# Approximate values from a learned model for materials that may not exist (not simulated directly)

[ML-r2SCAN+rVV10] monoclinic CsScGe₄Se₄S₁₂ (P2₁): hole mass = 3.6 m_e
[ML-r²SCAN] cubic Sr₂MgSbS₆ (Fm-3m): predicted band gap = 0.00 eV
[ML-r²SCAN] orthorhombic Er₄CoGe₆Ir₉Pt (Cmmm): plasma frequency = 2.68 eV
[ML-r²SCAN] fcc Cu, Sr as a dilute alloying solute: heat of solution from its element = 2.96 eV
[ML-r²SCAN] cubic CrRhAl₂ (Fm-3m): predicted band gap = 0.00 eV
[ML-r²SCAN] tetragonal Sr₄Ra₁₁MgO₁₆ (001) (I4/mmm): surface energy = 0.38 J/m2
[an ML model of the study of a defect (r2SCAN+rVV10, against HSE06's band edges)] triclinic KGe₃N₃ (P1), Si_{N} (remark: further charges may be stable): defect's formation energy in mid-gap, under the growth that favours it = 3.75 eV
[ML-r²SCAN] CaIn2B28 (P1): bulk modulus = 175 GPa
[ML-r²SCAN] monoclinic Nb₄C₂N (C2/m), v_{N}×, N-rich conditions: defect formation energy = 2.71 eV
[ML-r²SCAN] LiB2N2H11 (P21/c), at 300 K: isotopically pure lattice thermal conductivity = 1.46 W/(m K)
[an ML model of an optimally tuned hybrid with spin-orbit coupling] orthorhombic PbCuScSe₂S (Cmcm): predicted band gap = 1.57 eV
[ML-r²SCAN] triclinic Li₂BeCu₂Ge₂Te₃S₄ (P-1): electronic permittivity by r2SCAN = 7.76
[an ML model of the study of a defect (r2SCAN, against HSE06's band edges)] Mg2TaBO6 (Pnma), interstitial H (remark: further charges may be stable): defect's formation energy in mid-gap, under the growth that favours it = 0.78 eV
[ML-r2SCAN+U] triclinic Na₄CrO₅ (P1): bulk modulus = 38.7 GPa
[ML-r2SCAN+rVV10 with HSE06 band edges] film of hexagonal Co(0001) on orthorhombic YAlO₃(001) (remark: this method failed a lab check): electron barrier = 3.35 eV
[ML-r2SCAN+U] MnHfO4 (I41md), (100) surface: ionization energy = 7.26 eV
[ML-r2SCAN+U] monoclinic KVO₂ (C2/m): hole mass = 3.9 m_e
[ML-r2SCAN+rVV10] orthorhombic Cs₄Ba₃Bi(CO₃)₄SeF₃ (102) (Pmm2): surface energy = 0.40 J/m2
[ML-r2SCAN with HSE06 band edges] triclinic Hf₂ON₂ (P1), F_{O} (remark: further charges may be stable): transition level above valence band (+1/0) = 3.14 eV
[ML-r2SCAN+rVV10] CoAl(110) deposited on Si-terminated Mo₅Si₃(110) (remark: this method failed a lab check): work of separation = 3.50 J/m²
[ML-r2SCAN+rVV10] tetragonal CdZnS₂ (211) (I-42d), from the bulk band edges: ionization energy = 6.36 eV
[ML-r²SCAN] Au7CoF12 (R-3): bulk modulus = 37.3 GPa
[ML-r²SCAN] monoclinic Hf₅VC₆ (20-1) (C2/m): work function = 3.79 eV
[ML-HSE] melt-quenched amorphous La–Si–O–N (19.4 at.% La, 19.4 at.% Si, 48.4 at.% O and 12.9 at.% N) (remark: a learned potential made the glass): predicted gap with tail states = 4.44 eV